Calculated results with some random noise added

{"formula": "wurtzite GaN", "sg": "P63mc", "case": "nearest-neighbour configuration of one B atom in place of a host Ga atom and a single In atom replacing Ga", "xc": "approximate HSE06", "binding energy of the neutral pair [eV]": -0.11}
{"formula": "β-Ga2O3", "case": "substitutional Sn on the Ga site directly beside one Sn atom in place of a host Ga atom", "xc": "approximate HSE06", "binding energy when E_F lies at mid-gap [eV]": 0.25}